Estimates, from a fitted model

For each compound: ML-estimated energy gap [electron volts]; ML-estimated melting point [K]; ML-estimated characteristic Debye temperature [K]
Na2Sr3O4 is 4.87 1779 410
Na2SnSeO6 is 3.62 1218 450
Tl4Sn5O12 is 2.88 1310 250
Rb2NaAlTeSe2 is 2.81 972 160
Cs3Ce2Br9 is 3.47 997 130
RbPbCl3 (rubidium lead trichloride) is 3.19 728 150
K2Nd2Ti2.61Zr0.39O10 is 3.43 1802 480
HfSnSe3 is 0.98 1346 180
NSi0.05B0.95 is 5.72 1841 1200
GeP2O6F2 is 6.63 781 410
Sr3ZrBi4Se11 is 0.66 1241 190
KCsNbOF5 is 4.98 873 210
GdAl3Bi2Se3S6 is 1.60 1231 230
Sr3.7Ca0.3Te2In2S5 is 2.35 1375 230
PrIn2.9Ga0.1Se6 is 1.29 1227 200
Zn2MgGe2O7 (space group P-42_1m, no. 113) is 4.86 1597 400